Estimates, from a fitted model

# ML-estimated highest zone-center phonon frequency [cm⁻¹]
gadolinium holmium carbide Gd₀.₄Ho₀.₆C₆, 1700
Li₂SiH₆, 2000
K2O4SiSr, 920
Cu₃TeSe₃Cl, 260
As₈W₁₁, 300
Bi₀.₉₃Sb₁.₀₇S₃, 320
iron chloride FeCl, 290
BaTe0.8P0.2, 200
cesium ruthenium oxide Cs₃RuO₈, 970
CuB₂N₃, 1400
lithium boride LiB₂, 1000
KH₄IrC₄N₆, 3200
Co₂CS₄, 1100
rubidium palladium bromide Rb₂PdBr₄, 240
magnesium gallium silicide MgGaSi, 330
Li₂ZnSeO₅, 920
Na₂Ge₀.₀₂C₀.₉₈O₃, 1500
orthorhombic CuCH₂ (#70), 2900
sodium cadmium phosphide NaCdP, 250
Rb4Cl2O, 270
TeBr₄, 230
orthorhombic CaGe₂(BO₄)₂ (#62), 1100
PAl₂Se₄, 510
Rb₃Cr₂HO₈, 1400
Ba₃V₆BAs₁₃, 490
ZnMgVO₄F, 910
calcium barium cobalt arsenide Ca₀.₇₅Ba₀.₂₅Co₂As₂, 280
CaO2, 900
O₁₁Sb₄V₂, 900
La4MgSnS9, 400
Cs2PtBr3.92Cl0.08, 230
cesium samarium bromide Cs₃SmBr₆, 170